In5Sb6 (C2/m) by ML-r²SCAN+rVV10 => C11 78 GPa
rhombohedral AgPtW (No. 166) by ML-DFT (r2SCAN) => C11 358 GPa
rhombohedral AlBa2 (No. 166) by ML-DFT (r2SCAN) => C11 23 GPa
tetragonal Al4Si5W (No. 123) by ML-DFT (r2SCAN) => C11 219 GPa
triclinic O16Ti3V10 (No. 1) by ML-r²SCAN+U => C11 287 GPa
tetragonal C6Cr2Ta (No. 93) by ML-DFT (r2SCAN) => C11 428 GPa
orthorhombic BaCu2Ga2Zn (No. 63) by ML-DFT (r2SCAN) => C11 118 GPa
LaThSi3 (Cmcm) by ML-DFT (r2SCAN) => C11 149 GPa
AgSbSeO6 (P312) by ML-DFT (r2SCAN) => C11 253 GPa
AgAlCr4S8 (F-43m) by ML-DFT (r2SCAN) => C11 134 GPa
tetragonal Bi2Hf2PdRu (No. 122) by ML-DFT (r2SCAN) => C11 198 GPa
tetragonal AlCa2In9 (No. 123) by ML-DFT (r2SCAN) => C11 59 GPa
tetragonal O6Sb2Sn (No. 99) by ML-r²SCAN+rVV10 and r²SCAN => C11 251 GPa
tetragonal NiRu4Y2Zr3 (No. 115) by ML-DFT (r2SCAN) => C11 213 GPa
orthorhombic Cl7KTi2 (No. 39) by ML-r²SCAN+U+rVV10 => C11 40 GPa
tetragonal FeTe4Y5 (No. 123) by ML-DFT (r2SCAN) => C11 100 GPa
monoclinic AgAlGaMn2 (No. 11) by ML-DFT (r2SCAN) => C11 159 GPa
orthorhombic Au4Bi6C9Zr12 (No. 71) by ML-DFT (r2SCAN) => C11 207 GPa
YFe2Pt2 (I4/mmm) by ML-DFT (r2SCAN) => C11 192 GPa
rhombohedral CuPd2Pt4 (No. 166) by ML-DFT (r2SCAN) => C11 366 GPa
monoclinic As6La9SbTe15 (No. 10) by ML-r²SCAN+rVV10 => C11 82 GPa
hexagonal Co2Hf3PdZn3 (No. 189) by ML-DFT (r2SCAN) => C11 215 GPa
rhombohedral Hf2N5ScSrY (No. 160) by ML-DFT (r2SCAN) => C11 399 GPa
CuGa4Pt3 (Immm) by ML-DFT (r2SCAN) => C11 208 GPa
monoclinic C8H12N2S2Al2 (No. 12) by ML-r²SCAN+rVV10 => C11 25 GPa
cubic As12BaGa4 (No. 204) by ML-DFT (r2SCAN) => C11 117 GPa
monoclinic Pd2ScZr (No. 11) by ML-DFT (r2SCAN) => C11 169 GPa
tetragonal AgMg5Pd4 (No. 123) by ML-DFT (r2SCAN) => C11 118 GPa
orthorhombic Sn5Ti6 (No. 72) by ML-DFT (r2SCAN) => C11 206 GPa
HfZr9Ge2 (P4/mmm) by ML-DFT (r2SCAN) => C11 138 GPa
tetragonal CuGa4N2Ti6Zn (No. 129) by ML-DFT (r2SCAN) => C11 266 GPa
cubic Cu4PdZr (No. 216) by ML-DFT (r2SCAN) => C11 261 GPa